{"formula": "C3 W2 Zr1", "sg": "Immm", "xc": "ML-r²SCAN", "bulk modulus B [GPa]": 329}
{"formula": "InxAl1−xAs (x = 0.0625)/gallium antimonide heterojunction, (001) orientation, at the in-plane lattice constant of GaAs", "xc": "ML-HSE06 with spin–orbit coupling", "remark": "this method failed a lab check", "conduction band offset (second layer relative to the first layer) [eV]": 0.1}
{"formula": "CaFeRh", "sg": "Imma", "case": "(121) surface", "xc": "an ML model of the study of adsorption in HSE06+D4 (starting from r2SCAN's structures)", "adsorption energy E_ads of CO calculated using HSE06 with the D4 dispersion correction [eV]": -2.7}
{"formula": "Bi1 S15 Sb3 Sn9 Te3", "sg": "Cmc21", "xc": "ML-r2SCAN+rVV10", "remark": "without LO-TO splitting", "maximum zone-center phonon frequency (no LO-TO splitting) [cm-1]": 322}
{"formula": "LiHf3Au4", "sg": "R-3m", "xc": "ML-r²SCAN", "E_f [eV/atom]": -0.5}
{"formula": "RhO2 on AlGaN2(000-1)", "xc": "ML-r²SCAN", "interfacial energy γ [J/m2]": -3.5}
{"formula": "K2Al7Sb", "sg": "P-4m2", "case": "(001) surface", "xc": "ML-r²SCAN", "surface formation energy [J/m2]": 0.4}
{"formula": "Al2 As1 Bi1", "sg": "P-4m2", "case": "titanium substitutional on aluminum", "xc": "ML-HSE", "remark": "further charges may be stable", "(1-/0) CTL above the VBM [eV]": 0.7}
{"formula": "Mg4Cd8Zn4OSe15", "sg": "P1", "xc": "ML-HSEsol", "estimated band-gap energy [eV]": 1.9}
{"formula": "Ni3 O9 Sr4", "sg": "P321", "xc": "ML-HSE", "estimated band-gap energy [eV]": 2.7}
{"formula": "Ba1 C1 F2 Mn1 O3", "sg": "P63/m", "xc": "ML-HSE", "high-frequency relative permittivity": 2.7}
{"formula": "Ag1 Ca1 Cd5 In1 Se7 Te1", "sg": "P-1", "xc": "ML-r²SCAN", "estimated band-gap energy [eV]": 0.9}
{"formula": "Y8Hf6Ta9Pt", "sg": "Imm2", "xc": "ML-GGA-PBEsol", "modulus of rigidity [GPa]": 39}
{"formula": "B1 Hf11 K3 N18 Ti1", "sg": "P-4", "xc": "ML-r²SCAN", "ion-clamped dielectric constant (r²SCAN)": 6.5}
{"formula": "Ga2 Ge1 Sc6 Te10", "sg": "C2/c", "xc": "ML-r²SCAN", "ion-clamped dielectric constant (r²SCAN)": 15}
{"formula": "bilayer LiOH", "xc": "ML-r2SCAN+rVV10", "remark": "this method failed a lab check", "separation energy per unit area [J/m2]": 0.31}
{"formula": "Si1 Ta1", "sg": "P2/c", "xc": "ML-GGA-PBEsol", "electron-phonon resistivity at 300 K [μΩ-cm]": 27}
{"formula": "platinum (001)/lithium niobate (11−20) (lithium niobate type) interface", "xc": "ML-r2SCAN+rVV10 with HSE06 band edges", "Schottky barrier to the conduction band [eV]": 1.5}
{"formula": "BeSnP2", "sg": "P-4m2", "case": "(110) surface", "xc": "ML-r2SCAN+rVV10", "VBM depth below vacuum [eV]": 5.5}
{"formula": "Fe3 Mn6 O20 Ta4", "sg": "P4/mmm", "xc": "ML-HSE", "high-frequency relative permittivity": 4.7}
{"formula": "C6 Ga2 Mg1 Na4", "sg": "F-43m", "case": "phosphorus substitutional on carbon, optimal growth conditions for forming the defect", "xc": "ML-r2SCAN with HSE06 band edges", "remark": "further charges may be stable", "energy of defect formation with the Fermi level at the gap centre [eV]": 1.8}
{"formula": "cubic strontium selenide (100)/chalcopyrite CaGeN2 (001)", "xc": "ML-r2SCAN+rVV10", "remark": "this method failed a lab check", "work of separation per unit area [J/m2]": 0.9}
{"formula": "(100) Ag1 Rh1 Te4 surface", "sg": "P21/c", "xc": "ML-r²SCAN", "WF [eV]": 4.8}
{"formula": "BL TiTaTe", "xc": "ML-r2SCAN+rVV10", "remark": "this method failed a lab check", "separation energy per unit area [J/m2]": 0.42}